Learned estimates of DFT results for real and hypothetical materials:

TbMn₂ (space group P6/mmm), vacancy-mediated Mn self-diffusion, path: the easiest by ML-r²SCAN on a learned potential's paths → migration barrier 0.82 eV
CaNiSi₃ (space group I4mm) by ML-PBEsol+SOC → resistivity at 300 K 18.0 μΩ cm
YAl₃S₆(11-1) slab (space group P2/m) by ML-r²SCAN+rVV10 → surface energy 0.54 J/m2
amorphous iron-nickel-silicon-boron (62 at.% Fe, 7 at.% Ni, 17 at.% Si and 14 at.% B) by ML-r2SCAN (remark: a learned potential made the glass) → density 6.92 g/cm³